Output of a DFT surrogate for possibly hypothetical materials (not calculations):

We ran ML-hybrid DFT (HSE06) on K2LiTc3O6F12 (P21) and found that its index of refraction (n) is 1.540.

We ran ML-hybrid DFT (HSE06) on ZnCu3W3O13 (F-43m) and found that its index of refraction (n) is 2.20.